These calculated values have been blurred a little, so none is exact.

For RuAl₂ (001) grown on cubic ZrO₂ (111), the approximate r2SCAN+rVV10 with HSE06 band edges valence band offset of RuAl₂ with respect to ZrO₂ is 4.2 eV.
For the valence band offset of Ca₃Ti₂O₇ with respect to ZnSe for Ca₃Ti₂O₇ (100) grown on ZnSe (100), the approximate r2SCAN+rVV10 with HSE06 band edges value is about -1.9 eV.
Approximate r2SCAN+rVV10 with HSE06 band edges predicts the valence band offset of CuScS₂ with respect to Cu₂MgSiS₄ for CuScS₂ (112̄0) grown on Cu₂MgSiS₄ (110) to be 0.05 eV.
[approximate r2SCAN+rVV10 with HSE06 band edges] The valence band offset of Si₂CN₄ with respect to SiC for Si₂CN₄ (100) grown on SiC (110) [F4̄3m] is about -0.07 eV.
Turning to PtP₂ (100) grown on LaYO₃ (100), the approximate r2SCAN+rVV10 with HSE06 band edges valence band offset of PtP₂ with respect to LaYO₃ amounts to 2.46 eV.
Modelling SrHfO₃ (010) grown on tetragonal BaTiO₃ (100) with approximate r2SCAN+rVV10 with HSE06 band edges, one finds that the valence band offset of SrHfO₃ with respect to BaTiO₃ is -0.56 eV.
We report the approximate r2SCAN+rVV10 with HSE06 band edges valence band offset of ZrO₂ with respect to CuGaS₂ for ferroelectric orthorhombic ZrO₂ (210) grown on CuGaS₂ (101) as about -3.66 eV.
For the valence band offset of HoN with respect to CaIr₂P₂ for Fm-3m HoN(100) on P3221 CaIr2P2(10-10) (remark: 4f levels left out), the approximate r2SCAN+rVV10 with HSE06 band edges value is -0.56 eV.
The valence band offset of As₂Te₃ with respect to CaF₂ that approximate r2SCAN+rVV10 with HSE06 band edges assigns to As₂Te₃ (100) grown on CaF₂ (111) is about 4.88 eV.
The approximate r2SCAN+rVV10 with HSE06 band edges data give the valence band offset of Y₂SiO₅ with respect to InGaSb₂ for Y₂SiO₅ (201̄) grown on InGaSb₂ (100) [zincblende (110)] as -4.18 eV.
For InSe (0001) [P6₃/mmc] grown on Ba₂PbO₄ (112), the valence band offset of InSe with respect to Ba₂PbO₄ at the approximate r2SCAN+rVV10 with HSE06 band edges level of theory is about 0.20 eV.
In approximate r2SCAN+rVV10 with HSE06 band edges, the valence band offset of WSe₂ with respect to KMgH₃ associated with WSe₂ (0001) grown on KMgH₃ (100) is -0.45 eV.
The value we adopt for the approximate r2SCAN+rVV10 with HSE06 band edges valence band offset of SiC₂N₄ with respect to Ag₂SiS₃ of SiC₂N₄ (100) grown on Ag₂SiS₃ (001) is about -1.4 eV.
Approximate r2SCAN+rVV10 with HSE06 band edges puts the valence band offset of Mg₃Sb₂ with respect to K₂Te for Mg₃Sb₂ (0001) grown on K₂Te (111) at about 3.1 eV.
Applied to hexagonal ZnS (101̄0) [4H polytype] grown on KMgH₃ (100), approximate r2SCAN+rVV10 with HSE06 band edges gives the valence band offset of ZnS with respect to KMgH₃ as 0.20 eV.
The approximate r2SCAN+rVV10 with HSE06 band edges value of the valence band offset of InP with respect to BaZrO₃ for InP (110) grown on BaZrO₃ (110) is about 2.7 eV.
We consider Ba₃V₂O₈ (0001) grown on trigonal La₂O₃ (0001), for which the approximate r2SCAN+rVV10 with HSE06 band edges valence band offset of Ba₃V₂O₈ with respect to La₂O₃ is -1.4 eV.
